- SrSn$_{3}$Se$_{4}$ [R-3m]: ML-HSE06+D3 static dielectric constant κ 115
- Cr2MgSO8 [Pm]: ML-r2SCAN+U and HSE06 static dielectric constant κ 8.6
- Ni$_{6}$Ga$_{2}$O$_{9}$ [P-31m]: ML-r2SCAN+U and HSE06 static dielectric constant κ 11.4
- HfMg3Ti2Rh6O18 [R-3m]: ML-r2SCANh static dielectric constant κ 12.7
- Ca$_{3}$Pa$_{6}$O$_{6}$N$_{8}$ [P-3]: ML-r²SCAN static dielectric constant κ 31.9
- In$_{3}$Ag$_{3}$Hg$_{2}$Te$_{5}$S$_{18}$ [I-4]: ML-r²SCAN static dielectric constant κ 21.2
- Ce$_{4}$Tl$_{4}$SeS$_{7}$O$_{32}$ [P-1]: ML-r2SCAN+U and HSE06 static dielectric constant κ 12.7
- VGaO$_{5}$ [Cm]: ML-r2SCAN+U and HSE06 static dielectric constant κ 10.9